HgCdTe2(100) [zincblende (110)]/ZnIn2Se4(100) junction / ML-r²SCAN+rVV10 with HSE06 band edges / valence offset (film less substrate) 1.00 eV
GaAs(100)/GaAs(100) junction, fit 2 / ML-r²SCAN+rVV10 with HSE06 band edges / valence offset (film less substrate) 0.00 eV
SrCaSi(100)/YOF(0001) junction / ML-r²SCAN+rVV10 with HSE06 band edges / valence offset (film less substrate) 5.52 eV
Cu2HgGeS4(110)/CdCN2(01-12) junction / ML-r²SCAN+rVV10 with HSE06 band edges / valence offset (film less substrate) 0.53 eV
cubic CdS(110)/FeSi(100) junction / ML-r²SCAN+rVV10 with HSE06 band edges / valence offset (film less substrate) -0.92 eV
Pm-3m BaZrO3(100) on I41/a CaHgF4(001) / ML-r²SCAN+rVV10 with HSE06 band edges / valence offset (film less substrate) 2.04 eV
RbYS2(10-14)/CuFeO2(01-12) junction / ML-r²SCAN+rVV10 with HSE06 band edges / valence offset (film less substrate) -0.40 eV
Fm-3m KCl(100) on R-3c InF3(01-12), fit 2 / ML-r²SCAN+rVV10 with HSE06 band edges / valence offset (film less substrate) 3.13 eV
V2O5(001)/CaH2(001) junction / ML-r²SCAN+rVV10 with HSE06 band edges / valence offset (film less substrate) -1.61 eV
P213 OsSi(100) on P63mc AlN(10-10) / ML-r²SCAN+rVV10 with HSE06 band edges / valence offset (film less substrate) 2.68 eV
ferroelectric orthorhombic HfO2(100)/PbS(100) junction, fit 3 / ML-r²SCAN+rVV10 with HSE06 band edges / valence offset (film less substrate) -3.37 eV
R-3c PrAlO3(10-14) on P21/c La2Si2O7(001), fit 2 / ML-r²SCAN+rVV10 with HSE06 band edges (remark: 4f levels left out) / valence offset (film less substrate) 0.38 eV
CdCN2(01-12)/WSe2(0001) junction / ML-r²SCAN+rVV10 with HSE06 band edges / valence offset (film less substrate) -0.37 eV
ScN(100)/cubic CdS(100) junction / ML-r²SCAN+rVV10 with HSE06 band edges / valence offset (film less substrate) 1.06 eV
BaAu2P4(001)/monoclinic Ga2O3(100) junction / ML-r²SCAN+rVV10 with HSE06 band edges / valence offset (film less substrate) 3.39 eV
P63/mmc InSe(0001) on F-43m ZnSe(110) / ML-r²SCAN+rVV10 with HSE06 band edges / valence offset (film less substrate) 0.48 eV